Estimated by a model fitted to DFT

alpha-Al2O3, defect pair of a carbon atom occupying an aluminum lattice site and a molybdenum atom occupying an aluminum lattice site
functional: ML-HSE06
binding energy E_b (positive means attraction) for C(Al) (q = 0) + Mo(Al) (q = 0) ⇌ (C(Al)–Mo(Al)) (q = 0): 1.63 eV

wurtzite GaN (P63mc), As on N's site next to interstitial C
functional: ML-estimated HSE06
binding energy E_b (positive means attraction) for As(N) (q = 0) + C(i) (q = +2) ⇌ (As(N)–C(i)) (q = +2): 0.69 eV

β-Ga2O3, defect pair of a native gallium interstitial and a native gallium interstitial
functional: ML-estimated HSE06
binding energy E_b (positive means attraction) for Ga(i) (q = +1) + Ga(i) (q = +1) ⇌ (Ga(i)–Ga(i)) (q = +2): 0.38 eV

beta-Si3N4 (No. 176), defect pair of a potassium atom occupying a silicon lattice site and iron in an interstitial position
functional: ML-predicted HSE06
binding energy E_b (positive means attraction) for K(Si) (q = 0) + Fe(i) (q = +1) ⇌ (K(Si)–Fe(i)) (q = +1): 2.35 eV

2H-WSe2 (P63/mmc), vacancy of W next to interstitial Li
functional: surrogate HSE06
binding energy E_b (positive means attraction) for Fermi level at the valence band maximum: 0.26 eV

cubic GaAs, defect pair of a calcium atom occupying a gallium lattice site and a titanium atom occupying a gallium lattice site
functional: ML-HSE06
binding energy E_b (positive means attraction) for Fermi level in the middle of the gap: 0.4 eV

quartz-type GeO2, defect pair of an aluminum atom occupying a germanium lattice site and a boron atom occupying a germanium lattice site
functional: estimated HSE06
binding energy E_b (positive means attraction) for Al(Ge) (q = 0) + B(Ge) (q = 0) ⇌ (Al(Ge)–B(Ge)) (q = 0): 1.09 eV

4H-SiC (P63mc), Pd on C's site next to interstitial N
functional: surrogate HSE06
binding energy E_b (positive means attraction) for neutral pair from neutral constituents: 1.48 eV

monoclinic HfO2, defect pair of lithium in an interstitial position and a native oxygen interstitial
functional: ML-HSE06
binding energy E_b (positive means attraction) for Fermi level at the conduction band minimum: 0.44 eV

CuAu-I ordered InGaAs2 (No. 115), defect pair of a chlorine atom occupying an arsenic lattice site and a zinc atom occupying a gallium lattice site, alloy in an ordered configuration
functional: surrogate HSE06
binding energy E_b (positive means attraction) for Cl(As) (q = +2) + Zn(Ga) (q = -1) ⇌ (Cl(As)–Zn(Ga)) (q = +1): 0.95 eV

zinc-blende ZnSe (F-43m), In on Zn's site next to interstitial N
functional: ML-HSE06
binding energy E_b (positive means attraction) for In(Zn) (q = +1) + N(i) (q = -1) ⇌ (In(Zn)–N(i)) (q = 0): 0.68 eV

low quartz (SiO2), defect pair of a sodium atom occupying a silicon lattice site and hydrogen in an interstitial position
functional: ML-HSE06
binding energy E_b (positive means attraction) for Na(Si) (q = 0) + H(i) (q = +1) ⇌ (Na(Si)–H(i)) (q = +1): 2.29 eV

HfSiO4 (No. 141), defect pair of an aluminum atom occupying a silicon lattice site and a tin atom occupying a silicon lattice site
functional: ML-predicted HSE06
binding energy E_b (positive means attraction) for Al(Si) (q = +1) + Sn(Si) (q = +1) ⇌ (Al(Si)–Sn(Si)) (q = +2): 0.1 eV

C-type Sc2O3, defect pair of a cadmium atom occupying a scandium lattice site and an oxygen vacancy
functional: surrogate HSE06
binding energy E_b (positive means attraction) for Fermi level at the conduction band minimum: 0.63 eV

hexagonal La2O3, defect pair of a chlorine atom occupying an oxygen lattice site and a hafnium atom occupying a lanthanum lattice site
functional: estimated HSE06
binding energy E_b (positive means attraction) for neutral pair from neutral constituents: 0.88 eV

monoclinic ZrO2, defect pair of an indium atom occupying a zirconium lattice site and sodium in an interstitial position
functional: ML-estimated HSE06
binding energy E_b (positive means attraction) for In(Zr) (q = -1) + Na(i) (q = +1) ⇌ (In(Zr)–Na(i)) (q = 0): 0.47 eV

c-In2O3, defect pair of a strontium atom occupying an indium lattice site and chlorine in an interstitial position
functional: surrogate HSE06
binding energy E_b (positive means attraction) for Sr(In) (q = +1) + Cl(i) (q = +1) ⇌ (Sr(In)–Cl(i)) (q = +2): 0.36 eV

rutile SnO2 (P42/mnm), Nb on Sn's site next to Si on Sn's site
functional: surrogate HSE06
binding energy E_b (positive means attraction) for Nb(Sn) (q = +1) + Si(Sn) (q = +1) ⇌ (Nb(Sn)–Si(Sn)) (q = +2): -0.03 eV

zinc-blende CdTe (F-43m), As on Te's site next to Re on Cd's site
functional: ML-predicted HSE06
binding energy E_b (positive means attraction) for Fermi level in the middle of the gap: 0.57 eV

wurtzite AlN (P63mc), interstitial C next to interstitial H
functional: ML-estimated HSE06
binding energy E_b (positive means attraction) for C(i) (q = -1) + H(i) (q = +1) ⇌ (C(i)–H(i)) (q = 0): 2.67 eV

HfZrO4 (No. 7), defect pair of a rhenium atom occupying a zirconium lattice site and an antimony atom occupying a zirconium lattice site, alloy in an ordered configuration
functional: ML-HSE06
binding energy E_b (positive means attraction) for Fermi level at the host's own trapped hole's level: -0.15 eV

c-BN, defect pair of a sulfur atom occupying a nitrogen lattice site and a tin atom occupying a boron lattice site
functional: estimated HSE06
binding energy E_b (positive means attraction) for Fermi level at the valence band maximum: -1.63 eV

wurtzite BeO (No. 186), defect pair of a niobium atom occupying a beryllium lattice site and cobalt in an interstitial position
functional: surrogate HSE06
binding energy E_b (positive means attraction) for Fermi level at the conduction band minimum: 0.7 eV